Crystal	Space group	Method	Remark	Result
iron niobium selenide FeNb$_2$Se$_6$	C2/m	ML-r2SCAN+rVV10	-	free-carrier plasma frequency 1.75 eV
Hf$_2$PSe$_2$	R$\bar{3}$m	ML-r2SCAN	-	predicted electronic band gap 0.00 eV
amorphous Ti0.7B0.3O1.85 on monolayer WSe2	-	ML-r2SCAN with hybrid band edges	a learned potential made the glass; this method failed a lab check	conduction band offset of the insulator with respect to the semiconductor -0.16 eV
titanium zinc nitride Ti$_2$ZnN	Cmcm	ML-r2SCAN	-	unscreened plasma frequency ω$_p$ from the r²SCAN functional 3.07 eV